Machine-learning estimates, not calculations

Crystal  Functional  Remark  Work of separation [J/m^2]
AlP(111)A/GaAs(111)A  estimated r²SCAN+rVV10  -  1.65
P42/mnm SnO2(110) on Pnnm RuSb2(101)  estimated r²SCAN+rVV10  -  1.64
Zr(0001)/VN(100)  estimated r²SCAN+rVV10  -  3.59
Ti(0001)/Y6WO12(10-11)  estimated r²SCAN+rVV10  this method failed a lab check: work of separation  3.46
Pnma ZrGe(110) on P63/mmc Hf(0001)  estimated r²SCAN+rVV10  -  3.27
Pm-3n Nb3Pt(110) on C2/m CuAl(001)  estimated r²SCAN+rVV10  -  3.83
Cr3Si(100)/Ni(100)  estimated r²SCAN+rVV10  -  4.77
P-62m Pt2Ge(10-10) on P42/mnm IrO2(100)  estimated r²SCAN+rVV10  -  2.38
PtGe2(110)/RuTe2(100)  estimated r²SCAN+rVV10  this method failed a lab check: work of separation  1.25
ThNi2(0001)/MnPd(110)  estimated r²SCAN+rVV10  -  3.85
PdS(001)/PbClF(001)  estimated r²SCAN+rVV10  -  0.45
Pm-3m ScPt(110) on Pm-3m SrZrO3(110)  estimated r²SCAN+rVV10  this method failed a lab check: work of separation  1.96
TaNi3(100)/Ag(111)  estimated r²SCAN+rVV10  -  2.99
VB2(10-12)/TiGe2(010)  estimated r²SCAN+rVV10  -  3.12
Bi2O2Se(112)/Ga2Te5(100)  estimated r²SCAN+rVV10  -  0.37
ZrSi2(010)/Bi2Ru2O7(100)  estimated r²SCAN+rVV10  -  3.58
I4/mcm Ta2Ni(211) on R-3m NaLuS2(10-14)  estimated r²SCAN+rVV10  this method failed a lab check: work of separation  1.7
RuO2(110)/Nb2C(100)  estimated r²SCAN+rVV10  -  4.01
Im-3m Fe(111) on Fm-3m NdSe(100)  estimated r²SCAN+rVV10  -  2.17
Fm-3m NaBr(100) on P63/mmc YSF(10-10)  estimated r²SCAN+rVV10  -  0.19
Bi2Ir2O7(111)/Bi3Se4(0001)  estimated r²SCAN+rVV10  -  1.25
ZrO2(210) (polar orthorhombic hafnia type) covered by Be(0001)  estimated r²SCAN+rVV10  this method failed a lab check: a work of adhesion's change between two substrates  1.19
NiMnSb(110)/NbSi2(10-10)  estimated r²SCAN+rVV10  -  2.54
InAs(110)/RbHoS2(10-14)  estimated r²SCAN+rVV10  -  0.47